Neural-network predictions for possibly hypothetical materials (not calculations)

Within ML-r2SCAN meta-GGA, a film of HfSn on Ge(111) is found to have an interface energy of 0.2 J/m².